About these data: all values are estimated by a machine-learned model of the named method and are neither calculated nor measured. Some random noise has been added.

The estimated DFT (r2SCAN) functional places the dopant segregation energy for an interface between rhodium germanide and germanium(100) containing interstitial Mn (remark: an idealized interface) at about -2.9 eV.
Our estimated DFT (r2SCAN) estimate of the segregation energy (minimum dopant energy over interface sites minus its energy within the semiconductor) for an interstitial Co atom at the junction of HfGe (FeB type) and silicon(100) (remark: an idealized interface) is -2.7 eV.
Applied to the Cr3Ga/silicon(100) heterointerface hosting a substitutional Bi atom (remark: an idealized interface), estimated DFT (r2SCAN) gives the interfacial segregation energy (energy at the preferred interface site, taking the semiconductor interior as zero) as -1.5 eV.
In this work, the binding energy (positive if they attract) (between neutral defects) for a substitutional As impurity at the Zn site next to a H interstitial in InGaZnO₄ (#10, compositionally ordered alloy) at the estimated hybrid DFT (HSE06) level is 1.2 eV.
The estimated DFT (r2SCAN) data give the relaxed work of separation (cost per unit area of detaching the film, with the impurity on the more favourable face) for lanthanum gallate (120) (orthorhombic perovskite structure) covered first with an amount of S equivalent to 1 ML and then with tin(100) (remark: not checked against measurements) as 0.2 J/m2.
Evaluating the binding energy Eb for neutral defects (energy released on pairing) for the S-Ag pair (S_Si–Agᵢ) in zincblende SiGe (ordered alloy) with estimated hybrid DFT (HSE06) gives 1.12 eV.
In the case of an extra Cl atom between lattice sites at the boundary between germanium(111) and a film of nickel monosilicide (remark: an idealized interface), the segregation energy (energy change on moving the dopant from inside the semiconductor to its most stable interface site) from estimated DFT (r2SCAN) is -2.7 eV.
We consider a nitrogen–manganese defect pair (N_O–Mn_Sn) in tetragonal SnO, for which the estimated hybrid DFT (HSE06) Eb for neutral pair from neutral constituents (energy cost of separating the pair) is about 0.52 eV.
Next is the platinum(001)-on-potassium chloride (110) (rock salt structure) interface carrying an amount of C equivalent to 0.17 ML (remark: not checked against measurements), where estimated DFT (r2SCAN) puts the interfacial work of separation (both surfaces relaxed, impurity retained by the one that binds it more strongly) at 0.3 J/m2.
Applied to substitutional Al at the interface that silicon(110) forms with TiIr (remark: an idealized interface), estimated DFT (r2SCAN) gives the solute segregation energy (energy with the dopant at its preferred interface site less that with it in the semiconductor) as -1.4 eV.
Density functional theory with estimated hybrid DFT (HSE06) puts the incremental binding energy (separate cluster and interstitial minus the combined complex, all neutral) for the dopant-decorated vacancy Bi2V in diamond cubic Si (Fd-3m) after capturing an extra Ni atom between lattice sites at 2.3 eV.
System: an interface holding S impurities at 3.3e14 cm⁻² between molybdenum(110) and lanthanum scandate (100) (orthorhombic perovskite structure) (remark: this method failed a lab check: a work of adhesion's change between two substrates); functional: estimated r2SCAN+rVV10; work of adhesion (energy per area to part the interface into relaxed surfaces, leaving the impurity where the energy is lower): 1.2 J/m2.
For the binding energy Eb (neutral pair from neutral constituents, energy released on pairing) of Ca on Ge's site next to P on Ge's site in zinc-blende SiGe (F-43m, an ordered alloy), estimated hybrid DFT (HSE06) yields 1.1 eV.
At the estimated hybrid DFT (HSE06) level, the complex binding energy (positive = bound) for neutral pair from neutral constituents for the Sc–As complex (Sc_Si–As_C) in 3C-silicon carbide is about 1.8 eV.
Note on a single Be atom replacing Si at the boundary between silicon(100) and a film of NbCr2 (relaxed from COD 1524739) (remark: an idealized interface): interface segregation energy (lowest-energy interface site minus semiconductor bulk site) with estimated DFT (r2SCAN) is -1.93 eV.
